Estimated by a model fitted to DFT

diamond cubic Si in Fd-3m, Pt on Si's site next to interstitial Mn / estimated HSE06 (remark: shallow levels aren't counted) / (2+/+) thermodynamic transition level above the valence band edge: 0.04 eV
wurtzite AlN in P6_3mc, #186, Cr in an interstitial position complexed with Zr incorporated on the Al sublattice (Cr_i–Zr_Al) / ML-HSE06 (remark: shallow levels aren't counted) / (+/0) thermodynamic transition level above the valence band edge: 4.23 eV
3C-SiC, vacancy on the Si sublattice complexed with Cd incorporated on the C sublattice (V_Si–Cd_C) / ML-HSE06 / Eb (Fermi energy at the conduction band edge, energy released on pairing): 3.52 eV
α-Al2O3 in R-3c, Be on Al's site next to Ge on Al's site / surrogate HSE06 / Eb (Be_Al^{+} + Ge_Al^{+} → (Be_Al–Ge_Al)^{2+}, energy released on pairing): -0.12 eV
monoclinic HfZrO4 (hafnium zirconium oxide) in Pc, #7, vacancy on the O sublattice complexed with As incorporated on the O sublattice (V_O–As_O), chemically ordered alloy / ML-HSE06 / Eb (Fermi energy at mid-gap, energy released on pairing): 1.58 eV
monoclinic HfO2, Si incorporated on the Hf sublattice complexed with a Hf antisite on the O site (Si_Hf–Hf_O) / estimated HSE06 / Eb (neutral pair from neutral constituents, energy released on pairing): 2.98 eV
diamond-cubic Ge in Fd-3m, Au on Ge's site next to Te on Ge's site / ML-predicted HSE06 / Eb (Au_Ge^{-} + Te_Ge^{2+} → (Au_Ge–Te_Ge)^{+}, energy released on pairing): 1.12 eV
α-GaN, N self-interstitial complexed with Sc incorporated on the Ga sublattice (N_i–Sc_Ga) / estimated HSE06 / Eb (Sc_Ga^{0} + N_i^{+} → (Sc_Ga–N_i)^{+}, energy released on pairing): 0.21 eV
cubic GaAs, Te incorporated on the As sublattice complexed with Si incorporated on the Ga sublattice (Te_As–Si_Ga) / estimated HSE06 (remark: shallow levels aren't counted) / (2+/0) thermodynamic transition level above the valence band edge: 1.22 eV
beta-Si3N4 in P6_3/m, #176, Si antisite on the N site complexed with Be incorporated on the Si sublattice (Si_N–Be_Si) / surrogate HSE06 (remark: shallow levels aren't counted) / (0/-) thermodynamic transition level above the valence band edge: 2.7 eV
rutile TiO2 in P42/mnm, Al on Ti's site next to interstitial Li / estimated HSE06 / Eb (Al_Ti^{0} + Li_i^{+} → (Al_Ti–Li_i)^{+}, energy released on pairing): 0.18 eV
cubic C in Fd-3m, #227, vanadium in an interstitial position complexed with K in an interstitial position / estimated HSE06 / Eb (K_i^{+} + vanadium_i^{0} → (K_i–vanadium_i)^{+}, energy released on pairing): 1.18 eV
monoclinic ZrO2, Nb incorporated on the Zr sublattice complexed with Mg incorporated on the Zr sublattice (Nb_Zr–Mg_Zr) / ML-predicted HSE06 (remark: shallow levels aren't counted) / (-/2-) thermodynamic transition level above the valence band edge: 4.24 eV
low quartz (SiO2), Na in an interstitial position complexed with P incorporated on the Si sublattice (Na_i–P_Si) / estimated HSE06 / Eb (P_Si^{-} + Na_i^{+} → (P_Si–Na_i)^{0}, energy released on pairing): 1.98 eV
bixbyite In2O3 in Ia-3, #206, Cd incorporated on the In sublattice complexed with Ca incorporated on the In sublattice (Cd_In–Ca_In) / ML-predicted HSE06 / Eb (Ca_In^{0} + Cd_In^{+} → (Ca_In–Cd_In)^{+}, energy released on pairing): 0.9 eV
rutile GeO2, H in an interstitial position complexed with Ti incorporated on the Ge sublattice (H_i–Ti_Ge) / ML-HSE06 / Eb (Ti_Ge^{0} + H_i^{+} → (Ti_Ge–H_i)^{+}, energy released on pairing): 0.09 eV